Estimated by a model fitted to DFT

Compound & Theory & Work of separation (WoS) [J/m2] \\
\hline
Pnma LaInO3(100) on P63/mmc WSe2(0001) & ML-predicted r2SCAN+rVV10 & 0.44 \\
TaBO4(110) on top of tetragonal BaTiO3(210) & ML-predicted r2SCAN+rVV10 & 1.27 \\